These calculated values have been blurred a little, so none is exact.

What does approximate r2SCAN+rVV10 give for the ideal work of separation (W_sep) of the cubic Ge(100)/cubic NiO(100) interface? 0.7 J m-2.
Approximate r2SCAN | Sc in place of Al or Ga at the interface of Al0.5Ga0.5As on GaAs(001) (1.56×10¹⁴ per cm²) | dopant energy at the interface relative to that in bulk Al₀.₅Ga₀.₅As | about 0.00 eV
Within approximate HSE06, the (1-/0) defect level above the top of the valence band for a N-for-O substitution in cubic scandium oxide comes to 2.36 eV.
Result for the Mg–vacancy complex (Mg_Al–V_N) in wurtzite aluminum nitride, approximate PBE0 level, Eb (positive if bound) for Mg_Al[1-] + V_N[2+] ⇌ (Mg_Al-V_N)[1+]: 1.89 eV.
For the Cd₀.₁₂₅Zn₀.₈₇₅Se/MgSe₀.₁₂₅S₀.₈₇₅ heterojunction, (001) orientation, at the in-plane lattice constant of GaAs, the conduction-band offset (MgS₀.₈₇₅Se₀.₁₂₅ minus Zn₀.₈₇₅Cd₀.₁₂₅Se) at the approximate HSE06 + spin-orbit coupling level of theory is about 0.73 eV.
The value we adopt for the approximate r2SCAN per-defect segregation energy of a (11-22) grain boundary in Ru with O in hole 2 is about -0.3 eV.
The value we adopt for the approximate HSE06 + spin-orbit coupling valence-band offset (InP minus In₀.₅Al₀.₅As₀.₅₆₂₅P₀.₄₃₇₅) of the InP/In₀.₅Al₀.₅As₀.₅₆₂₅P₀.₄₃₇₅ heterojunction, (001) orientation, at the in-plane lattice constant of InP is about -0.01 eV.
Approximate r2SCAN | crystalline Mo₃Ta deposited on a-Al₂O₃, with 4.5 O/nm² at the interface (remark: a learned potential made the glass) | ideal work of separation with unrelaxed surfaces | 2.1 J m-2
[approximate HSE06] The (1-/1+) defect level below the bottom of the conduction band for the S–H complex (S_O–Hᵢ) in monoclinic hafnium oxide (P2₁/c) (remark: a level of S_O–H_i may be missing) is 1.3 eV.
The energy barrier for three-dimensional migration that approximate HSE06 assigns to diffusion of interstitial Au in zinc-blende gallium arsenide (+1 charge state) is 0.4 eV.
